Ir7Co2 in R3m, rhombohedral by ML-r2SCAN meta-GGA -> ΔH_f 0.05 eV/atom
Mn2MgK3Cl9 in P-3m1, trigonal by ML-HSE06 hybrid DFT -> estimated bandgap 5.42 eV